monoclinic rubidium bismuth chloride (RbBiCl4) [No. 4] was studied in ML-r2SCAN and r2SCAN+rVV10, where its electronic dielectric constant equals 3.28.